Surrogate-model predictions

a-La0.92Si0.08Ox
functional: ML-r2SCAN with HSE06's shift
remark: a learned potential made the glass; this method failed a lab check
estimated Tauc gap: 5.00 eV

a-S0.43As0.28Ga0.24Ge0.05
functional: ML-r2SCAN with HSE06's shift
remark: a learned potential made the glass; this method failed a lab check
estimated Tauc gap: 1.56 eV